Neural-network predictions for possibly hypothetical materials.

SnMo3N4 [Pm-3m] by ML-r2SCAN meta-GGA → interband ε2 averaged over 800–2500 nm 46.6
Y4Rh2Pd5 [P2/m] by ML-r2SCAN meta-GGA → largest intraband plasma frequency 3.67 eV